Surrogate-model predictions

[ML-estimated r2SCAN+rVV10] film of TaN(11-20) (P-6m2) on Ti3Ge(110): separation work = 4.07 J m⁻²
[ML-estimated r2SCAN+rVV10] film of Pt2B(0001) on KLaS2(0001) (remark: this method failed a lab check: work of separation): separation work = 0.52 J m⁻²